P63/mmc Ti2InN(0001) on Fd-3m Si(110) was studied in ML-r2SCAN+rVV10 (remark: this method failed a lab check), where its interfacial work of separation equals 4.0 J m-2.
cubic PbF2(110) covered by tetragonal XeIF7(110), lattice match 4 was studied in ML-r2SCAN+rVV10 (remark: this method failed a lab check), where its interfacial work of separation equals 0.2 J m-2.